Approximate values: calculated results with some random noise added.

Within approximate HSE06+SOC, the Ec(In0.625Ga0.375P) - Ec(GaAs) for a GaAs/In0.625Ga0.375P heterostructure, coherently strained to (110)-oriented GaAs comes to -0.06 eV.
Based on approximate HSE, the association energy for neutral pair from neutral constituents (> 0 is attractive) for the Hf_Y–H_i pair in bixbyite Y2O3 is estimated at 3.65 eV.
According to approximate HSE, the E_seg (relative to bulk InP) for Mn incorporated on Al or In sites at the In0.5Al0.5As/InP(001) heterojunction interface (sheet concentration of 1.43×10¹⁴ atoms/cm²) equals -0.1 eV.
With approximate r²SCAN, the E_mig along [0 0 1] for B diffusing interstitially in α-quartz GeO2 (P3121, charge state +3) (remark: r2SCAN's barrier changed by +0.32 eV from the smaller supercell to the larger, so it may not be converged in the cell's size) is about 0.9 eV.
Question: For a solid solution of boron in tantalum at a temperature of 550 K, what is the strongest segregation energy in approximate r²SCAN? Answer: about -3.25 eV.
For a system consisting of Zn in place of Al or Ga at the interface of Al0.25Ga0.75As on GaAs(001) (1.56×10¹⁴ per cm²), the approximate HSE E_seg (relative to bulk GaAs) is about 0.00 eV.
Within approximate r²SCAN, the Ev(GaAs) - Ev(Ge) for the heterojunction formed by GaAs on (001)-oriented Ge comes to -0.37 eV.
Applied to the C_O–Cu_i pair in monoclinic HfO2 (remark: the host may rearrange around C_O–Cu_i(+4); a level of C_O–Cu_i may be missing), approximate PBE0 gives the (4+/0) defect level above the top of the valence band as about 3.19 eV.
For the E_seg (relative to bulk GaN) for Be incorporated on Al or Ga sites at the AlN/GaN(0001) heterojunction interface (sheet concentration of 2.85×10¹⁴ atoms/cm²), the approximate r²SCAN value is -0.1 eV.
Based on approximate HSE, the (0/-) defect level below the bottom of the conduction band for the B_Si–O_i pair in β-Si3N4 (P63/m) (remark: B_Si–O_i(0) can rearrange into a lower defect; B_Si–O_i can rearrange into a lower defect) is estimated at about 4.62 eV.
Question: For F migration by the interstitial mechanism in Y2O3 (Ia-3, bixbyite, charge -1), what is the three-dimensional migration energy in approximate r²SCAN? Answer: about 1.6 eV.
Entry for the B_Si–S_Si pair in diamond cubic Si: approximate r²SCAN lowest energy found at a separation of 5.45 Å relative to the nearest-neighbor pair (charge state +1) = 0.17 eV.
As for the Si_Zr–Sr_Zr pair in monoclinic ZrO2, the metastable (-/2-) defect level above the top of the valence band with approximate HSE comes out at about 1.24 eV.
The predicted E_seg (relative to bulk In0.5Al0.5As) for Bi in place of As or P at the interface of In0.5Al0.5As on InP(001) (1.43×10¹⁴ per cm²), using approximate r²SCAN, is about -0.15 eV.
Estimated E_seg (relative to bulk GaAs) for Si in place of Al or Ga at the interface of Al0.5Ga0.5As on GaAs(001) (1.56×10¹⁴ per cm²) (approximate r²SCAN): about 0.0 eV.
We consider Hf migration by the interstitial mechanism in ZrSiO4 (I41/amd, zircon-type, charge +2) (remark: In r2SCAN a form with the displaced host atom further from the guest, or the host further rearranged, lies up to 0.1 eV below the lowest compact form), for which the approximate r²SCAN upper bound to the energy barrier for migration in three dimensions is 1.9 eV.
If approximate r²SCAN is used for interstitial bromine at the interface of germanium grown on (111)-oriented silicon (sheet concentration of 1.95×10¹⁴ atoms/cm²) (remark: another sort of site lies lower), the resulting ΔE_seg (bulk Si → interface) is about -0.4 eV.
